# ML estimates for materials that may not exist

[ML-r2SCAN] Zn₅MgCsAs₇ (F222), T/K = 300: κ_lat = 1.7 W/m-K